Approximate values from a learned model for possibly hypothetical materials (not simulated directly):

compound & symmetry & system & functional & E_form [eV] \\
\hline
BeRb4Sb2 & R-3m & neutral vacancy on the beryllium sublattice, Be-rich conditions & ML-r2SCAN & 1.20 \\
Cs3Na2Cu5Au10Se4S6 & I-4 & neutral S vacancy, S-rich & ML-r²SCAN+rVV10 & 2.03 \\